ML-r²SCAN+rVV10 with HSE06 band edges gives a KMgH3(110)/AgInTe2(101) stack a conduction offset (film less substrate) of 1.1 eV. ML-r²SCAN+rVV10 with HSE06 band edges gives a Mg3Sb2(10-11)/TeO2(110) stack, coincidence cell 3 a conduction offset (film less substrate) of -0.8 eV. ML-r²SCAN+rVV10 with HSE06 band edges gives a SrSi6N8(010)/As2Te3(100) stack a conduction offset (film less substrate) of 2.5 eV. ML-r²SCAN+rVV10 with HSE06 band edges predicts that a MgCN2(11-20)/ZnO(10-10) stack has a conduction offset (film less substrate) of 3.0 eV. ML-r²SCAN+rVV10 with HSE06 band edges predicts that an In6S7(101)/Mg2PN3(100) stack has a conduction offset (film less substrate) of -3.6 eV. ML-r²SCAN+rVV10 with HSE06 band edges predicts that a PbSe(111)/SnTe(100) stack has a conduction offset (film less substrate) of -0.2 eV. ML-r²SCAN+rVV10 with HSE06 band edges gives a Ge4As2Te7(0001)/Ba2OTe(001) stack a conduction offset (film less substrate) of -1.8 eV. ML-r²SCAN+rVV10 with HSE06 band edges predicts that an AgAuF4(112)/Zr3GeO8(001) stack has a conduction offset (film less substrate) of -3.0 eV. ML-r²SCAN+rVV10 with HSE06 band edges predicts that a Ge4As2Te7(0001)/BiCuS2(001) stack has a conduction offset (film less substrate) of 0.1 eV. ML-r²SCAN+rVV10 with HSE06 band edges gives a GaAs(110)/CaZn2As2(10-11) stack a conduction offset (film less substrate) of -0.5 eV. ML-r²SCAN+rVV10 with HSE06 band edges predicts that a SrGeTeO6(0001)/hexagonal MoS2(0001) stack has a conduction offset (film less substrate) of 3.4 eV. ML-r²SCAN+rVV10 with HSE06 band edges gives a La4O4Se3(110)/GeSb2Te4(0001) stack a conduction offset (film less substrate) of 1.5 eV. ML-r²SCAN+rVV10 with HSE06 band edges predicts that a MnS(100)/Si(100) stack has a conduction offset (film less substrate) of 0.7 eV. ML-r²SCAN+rVV10 with HSE06 band edges predicts that a hexagonal BN(0001)/RbI(110) stack has a conduction offset (film less substrate) of 0.1 eV. ML-r²SCAN+rVV10 with HSE06 band edges predicts that a GaP(100)/Ba2NF(10-14) stack has a conduction offset (film less substrate) of 0.9 eV. ML-r²SCAN+rVV10 with HSE06 band edges predicts that P3121 BaZnO2(10-10) on Pnnm CaBr2(100) has a conduction offset (film less substrate) of -1.5 eV. ML-r²SCAN+rVV10 with HSE06 band edges gives a Na2PtO2(010)/Li2O(111) stack a conduction offset (film less substrate) of -2.7 eV. ML-r²SCAN+rVV10 with HSE06 band edges predicts that a Zr3GeO8(001)/K2O(111) stack has a conduction offset (film less substrate) of -1.9 eV. ML-r²SCAN+rVV10 with HSE06 band edges gives a t-ZrO2(001)/Si2CN4(100) stack a conduction offset (film less substrate) of -1.6 eV. ML-r²SCAN+rVV10 with HSE06 band edges predicts that a WSe2(0001)/InSe(0001) [P63/mmc] stack, coincidence cell 2 has a conduction offset (film less substrate) of 0.9 eV. ML-r²SCAN+rVV10 with HSE06 band edges predicts that an AgInSe2(101)/ScPO4(100) stack has a conduction offset (film less substrate) of -2.4 eV. ML-r²SCAN+rVV10 with HSE06 band edges predicts that a GaBO3(10-11)/NaHF2(01-12) stack has a conduction offset (film less substrate) of -1.4 eV. ML-r²SCAN+rVV10 with HSE06 band edges predicts that a PbSe(100)/BaAgP(10-10) stack has a conduction offset (film less substrate) of -1.1 eV. ML-r²SCAN+rVV10 with HSE06 band edges gives Pmc21 InGaN2(010) [wurtzite (10-10)] on Fm-3m CaO(100) a conduction offset (film less substrate) of -2.4 eV. ML-r²SCAN+rVV10 with HSE06 band edges predicts that a BeF2(10-10)/BiOF(001) stack has a conduction offset (film less substrate) of 3.6 eV. ML-r²SCAN+rVV10 with HSE06 band edges gives an AlInAs2(001) [zincblende (100)]/Cu2O(110) stack a conduction offset (film less substrate) of -0.3 eV. ML-r²SCAN+rVV10 with HSE06 band edges gives a rhombohedral MoS2(0001)/MgSiAs2(001) stack a conduction offset (film less substrate) of -0.4 eV. ML-r²SCAN+rVV10 with HSE06 band edges gives a TiO2(100) [P42/mnm]/CuCrO2(01-12) stack a conduction offset (film less substrate) of -1.5 eV. ML-r²SCAN+rVV10 with HSE06 band edges predicts that an AgBr(100)/Si(111) stack has a conduction offset (film less substrate) of -0.1 eV. ML-r²SCAN+rVV10 with HSE06 band edges predicts that a CaCd2P2(0001)/Si(100) stack, coincidence cell 3 has a conduction offset (film less substrate) of 0.3 eV. ML-r²SCAN+rVV10 with HSE06 band edges predicts that F-43m InAs(110) on C2/c BiVO4(110) has a conduction offset (film less substrate) of -0.8 eV. ML-r²SCAN+rVV10 with HSE06 band edges gives P-43m Cu3TaS4(110) on Pnma LaGaO3(001) a conduction offset (film less substrate) of -0.6 eV.